Machine-learning estimates, not calculations

ML-DFT-HSE06 predicts that the Se-H pair (Se_O–H_i) in monoclinic HfO2 has a binding energy of the complex (positive means attraction) for Se_O (q = 0) + H_i (q = +1) ⇌ (Se_O-H_i) (q = +1) of 0.35 eV.

ML-estimated DFT-HSE06 predicts that Li on Al's site next to Sn on Al's site in wurtzite AlN (P63mc) has a binding energy of the complex (positive means attraction) for n-type limit, E_F = E_c of -0.57 eV.

surrogate DFT-HSE06 predicts that the C-C pair (C_Si–C_i) in low quartz (SiO2) has a binding energy of the complex (positive means attraction) for neutral pair from neutral constituents of 2.35 eV.

ML-predicted DFT-HSE06 predicts that Re on W's site next to interstitial Co in 2H-WS2 (P63/mmc) has a binding energy of the complex (positive means attraction) for neutral pair from neutral constituents of 0.54 eV.

surrogate DFT-HSE06 predicts that interstitial Cr next to interstitial Cr in wurtzite BeO (P63mc) has a binding energy of the complex (positive means attraction) for Cr_i (q = 0) + Cr_i (q = +1) ⇌ (Cr_i-Cr_i) (q = +1) of 1.6 eV.

ML-predicted DFT-HSE06 predicts that Al on Ge's site next to interstitial N in diamond-cubic Ge (Fd-3m) has a binding energy of the complex (positive means attraction) for Al_Ge (q = -1) + N_i (q = 0) ⇌ (Al_Ge-N_i) (q = -1) of 0.61 eV.

estimated DFT-HSE06 predicts that the Si-vacancy pair (Si_C–Va_C) in 4H-SiC (P6_3mc) has a binding energy of the complex (positive means attraction) for n-type limit, E_F = E_c of 1.37 eV.

ML-DFT-HSE06 gives the S-Mn pair (S_As–Mn_i) in ZB GaAs a binding energy of the complex (positive means attraction) for neutral pair from neutral constituents of 0.3 eV.

ML-predicted DFT-HSE06 gives the B-Ta pair (B_Hf–Ta_Hf) in ZrHfO4 (Pc) (alloy in an ordered configuration) a binding energy of the complex (positive means attraction) for B_Hf (q = 0) + Ta_Hf (q = +1) ⇌ (B_Hf-Ta_Hf) (q = +1) of 0.31 eV.

ML-predicted DFT-HSE06 predicts that the C-Si pair (C_N–Si_N) in α-GaN has a binding energy of the complex (positive means attraction) for C_N (q = -1) + Si_N (q = 0) ⇌ (C_N-Si_N) (q = -1) of 0.44 eV.

ML-DFT-HSE06 predicts that the S-Be pair (S_N–Be_i) in hexagonal BN has a binding energy of the complex (positive means attraction) for S_N (q = +1) + Be_i (q = +2) ⇌ (S_N-Be_i) (q = +3) of -1.99 eV.

ML-estimated DFT-HSE06 gives Ca on La's site next to N on O's site in hexagonal La2O3 (P-3m1) a binding energy of the complex (positive means attraction) for neutral pair from neutral constituents of 1.56 eV.

ML-predicted DFT-HSE06 gives the Si-Be pair (Si_N–Be_i) in beta-Si3N4 a binding energy of the complex (positive means attraction) for Si_N (q = -1) + Be_i (q = -2) ⇌ (Si_N-Be_i) (q = -3) of 0.68 eV.

estimated DFT-HSE06 predicts that interstitial Mn next to interstitial N in θ-Al2O3 (C2/m) has a binding energy of the complex (positive means attraction) for Mn_i (q = +3) + N_i (q = +1) ⇌ (Mn_i-N_i) (q = +4) of -1.26 eV.

ML-predicted DFT-HSE06 gives the Sc-Sc pair (Sc_Ca–Sc_Ca) in CaF2 (Fm-3m) a binding energy of the complex (positive means attraction) for neutral pair from neutral constituents of 0.84 eV.

ML-DFT-HSE06 gives Cl on O's site next to Si on O's site in beta-Ga2O3 (C2/m) a binding energy of the complex (positive means attraction) for Cl_O (q = +1) + Si_O (q = +4) ⇌ (Cl_O-Si_O) (q = +5) of -0.88 eV.